Estimates from a network trained on simulations for materials that may not exist:

With ML-r²SCAN, we obtain for the crystalline Sc–a-Al2O3 interface (remark: a learned potential made the glass; this method failed a lab check) an effective work function (EWF) of 3.4 eV.
Calculations on MnRu on amorphous ZrO2 with ML-r²SCAN (remark: a learned potential made the glass; this method failed a lab check) yield an effective work function (EWF) of 4.4 eV.
Calculations on Mg3Pb on amorphous Al2O3 with 4.5 O/nm² between them with ML-r²SCAN (remark: a learned potential made the glass; this method failed a lab check) yield an effective work function (EWF) of 3.5 eV.
With ML-r²SCAN, we obtain for the Ru3Hf–a-SiO2 interface (remark: a learned potential made the glass; this method failed a lab check) an effective work function (EWF) of 4.2 eV.
With ML-r²SCAN, we obtain for the crystalline Ti3AlC4–a-HfO2 interface (remark: a learned potential made the glass; this method failed a lab check) an effective work function (EWF) of 3.5 eV.
Calculations on the Sb3Rh–a-ZrO2 interface with ML-r²SCAN (remark: a learned potential made the glass; this method failed a lab check) yield an effective work function (EWF) of 4.7 eV.
With ML-r²SCAN, we obtain for the Os3Al–a-ZrO2 interface (remark: a learned potential made the glass; this method failed a lab check) an effective work function (EWF) of 4.2 eV.
Calculations on the crystalline PdZn–a-Al2O3 interface with ML-r²SCAN (remark: a learned potential made the glass; this method failed a lab check) yield an effective work function (EWF) of 4.6 eV.
Calculations on the FeGa–a-ZrO2 interface with ML-r²SCAN (remark: a learned potential made the glass; this method failed a lab check) yield an effective work function (EWF) of 4.0 eV.
Calculations on the crystalline NbTc–a-ZrO2 interface, with 2 O/nm² at the interface with ML-r²SCAN (remark: a learned potential made the glass; this method failed a lab check) yield an effective work function (EWF) of 3.9 eV.
Calculations on the CrLu–a-Al2O3 interface with ML-r²SCAN (remark: a learned potential made the glass; this method failed a lab check) yield an effective work function (EWF) of 3.4 eV.
Calculations on largely disordered PbW on amorphous HfSiO4 with 4.5 O/nm² between them with ML-r²SCAN (remark: a learned potential made the glass; this method failed a lab check) yield an effective work function (EWF) of 4.6 eV.
With ML-r²SCAN, we obtain for the ReTi–a-SiO2 interface (remark: a learned potential made the glass; this method failed a lab check) an effective work function (EWF) of 3.8 eV.
Calculations on crystalline NbRu on amorphous HfSiO4 with 7 O/nm² between them with ML-r²SCAN (remark: a learned potential made the glass; this method failed a lab check) yield an effective work function (EWF) of 4.8 eV.
With ML-r²SCAN, we obtain for the Nb3Cu–a-HfO2 interface (remark: a learned potential made the glass; this method failed a lab check) an effective work function (EWF) of 3.8 eV.
Calculations on the Mg3Au–a-HfO2 interface, with 7 O/nm² at the interface with ML-r²SCAN (remark: a learned potential made the glass; this method failed a lab check) yield an effective work function (EWF) of 3.6 eV.